# Properties predicted by machine learning (not first-principles results)

[ML-r²SCAN] Au1 Ca3 Cu1 Mg3 Zn1 (P-6): unscreened intraband plasma energy = 4.59 eV
[ML-r²SCAN] GaAuZn2 (P4/mmm): unscreened intraband plasma energy = 9.23 eV
[ML-r²SCAN] N4 Rb1 Zr3 (P63/mmc): unscreened intraband plasma energy = 3.22 eV
[ML-r²SCAN] Sc4VN3 (P63/mmc): unscreened intraband plasma energy = 2.20 eV
[ML-r²SCAN] Ni5 Si4 Sr2 (Fmm2): unscreened intraband plasma energy = 3.46 eV
[ML-r²SCAN+rVV10] Al1 Pd1 Y2 (R3m): unscreened intraband plasma energy = 3.16 eV
[ML-r²SCAN] Ca2Ir2Zn3Au (Cm): unscreened intraband plasma energy = 3.73 eV
[ML-r²SCAN] ordered Zr0.5Ti2.5V (I4/mmm): unscreened intraband plasma energy = 3.48 eV
[ML-r²SCAN] In2 S6 Ta3 (R32): unscreened intraband plasma energy = 2.25 eV
[ML-r²SCAN] Nb3PSe3 (P63/m): unscreened intraband plasma energy = 1.95 eV
[ML-r²SCAN] La2 Pd1 Pt2 (Immm): unscreened intraband plasma energy = 4.04 eV
[ML-r²SCAN] Mg3Ta3Mn6Zn6Pt2 (P4mm): unscreened intraband plasma energy = 2.78 eV
[ML-r²SCAN] Ni1 Pd2 Rh2 Y4 Zn6 (P3m1): unscreened intraband plasma energy = 4.01 eV
[ML-r²SCAN] IrPdPtSn (F-43m): unscreened intraband plasma energy = 5.10 eV
[ML-r²SCAN] C1 Fe2 Sb3 (P4132): unscreened intraband plasma energy = 1.53 eV
[ML-r²SCAN] Ca3 Ga8 In1 (I-4m2): unscreened intraband plasma energy = 4.58 eV
[ML-r²SCAN] Hf16 Mo15 Ru4 V5 (Pm): unscreened intraband plasma energy = 3.29 eV
[ML-r²SCAN] Er3 In1 P1 (Pm-3m): unscreened intraband plasma energy = 2.86 eV
[ML-r²SCAN] Sc2Ir2O7 (Fd-3m): unscreened intraband plasma energy = 1.62 eV
[ML-r²SCAN] Mg2TiCo5B2 (P4/mbm): unscreened intraband plasma energy = 2.91 eV
[ML-r²SCAN] Na2 Nb1 S12 Ta3 V1 (P-4m2): unscreened intraband plasma energy = 1.49 eV
[ML-r²SCAN] C1 Ir1 Zr3 (Imma): unscreened intraband plasma energy = 3.29 eV
[ML-r²SCAN] Mn1 Ni4 W1 (Pmmm): unscreened intraband plasma energy = 3.96 eV
[ML-r²SCAN] ordered Ba0.5Ca0.5Si (Pmc21): unscreened intraband plasma energy = 1.77 eV
[ML-r²SCAN] Ni6 Si5 W1 (P-3): unscreened intraband plasma energy = 3.25 eV
[ML-r²SCAN] Ir1 Nd1 (Pnma): unscreened intraband plasma energy = 2.13 eV
[ML-r²SCAN] Y2GePtZn4 (Amm2): unscreened intraband plasma energy = 3.85 eV
[ML-r²SCAN] Br4 Fe15 O6 (P-3m1): unscreened intraband plasma energy = 1.47 eV
[ML-r²SCAN] Ca1 Sb1 Zr6 (I4/mmm): unscreened intraband plasma energy = 2.71 eV
[ML-r²SCAN] Ga10 Pd2 Sr1 (Fmmm): unscreened intraband plasma energy = 5.58 eV
[ML-r²SCAN] ErCo2Ru (Imm2): unscreened intraband plasma energy = 3.36 eV
[ML-r²SCAN] Cu1 Pd2 Y3 (Cmmm): unscreened intraband plasma energy = 5.45 eV